Within ML-r2SCAN, Rb2CuF6 (I4/mmm) (remark: without LO-TO splitting) is found to have a highest Γ-point phonon frequency of 637 cm⁻¹.
Within ML-r2SCAN, BaMg5Si3 (Cmcm) (remark: without LO-TO splitting) is found to have a highest Γ-point phonon frequency of 359 cm⁻¹.
C4H6MnN6O3 (P21/c) was studied in ML-r2SCAN (remark: without LO-TO splitting), where its highest Γ-point phonon frequency equals 3434 cm⁻¹.
Within ML-r²SCAN+U+rVV10, V5CrO12 (C2/m) (remark: without LO-TO splitting) is found to have a highest Γ-point phonon frequency of 856 cm⁻¹.
Within ML-r²SCAN+rVV10, Ba2B2Se7 (C2/c) (remark: without LO-TO splitting) is found to have a highest Γ-point phonon frequency of 653 cm⁻¹.
LiAcO2 (R-3m) was studied in ML-r2SCAN (remark: without LO-TO splitting), where its highest Γ-point phonon frequency equals 562 cm⁻¹.
Within ML-HSE06, Li2Ag3ReO6 (C2/m) (remark: without LO-TO splitting) is found to have a highest Γ-point phonon frequency of 800 cm⁻¹.
Within ML-r²SCAN+rVV10, RbLaS2 (R-3m) (remark: without LO-TO splitting) is found to have a highest Γ-point phonon frequency of 252 cm⁻¹.
C5H13N3O5 (P21) was studied in ML-r2SCAN (remark: without LO-TO splitting), where its highest Γ-point phonon frequency equals 3539 cm⁻¹.
NH4Al(GeO3)(OH)2 (Pnma) was studied in ML-r²SCAN+rVV10 (remark: without LO-TO splitting), where its highest Γ-point phonon frequency equals 3639 cm⁻¹.
Si10H16O4S2 (P-1) was studied in ML-r²SCAN+rVV10 (remark: without LO-TO splitting), where its highest Γ-point phonon frequency equals 2434 cm⁻¹.
Within ML-r²SCAN+rVV10, Pb2SrCrO6 (P-1) (remark: without LO-TO splitting) is found to have a highest Γ-point phonon frequency of 893 cm⁻¹.
DyYSe3 (Pnma) was studied in ML-r²SCAN+rVV10 (remark: without LO-TO splitting), where its highest Γ-point phonon frequency equals 230 cm⁻¹.
H23C12SN5O6 (P-1) was studied in ML-r2SCAN (remark: without LO-TO splitting), where its highest Γ-point phonon frequency equals 3530 cm⁻¹.
Pb2IrPoO6 (C2/m) was studied in ML-HSE06 (remark: without LO-TO splitting), where its highest Γ-point phonon frequency equals 662 cm⁻¹.
Within ML-HSE06, MgAs2O5 (P-43m) (remark: without LO-TO splitting) is found to have a highest Γ-point phonon frequency of 936 cm⁻¹.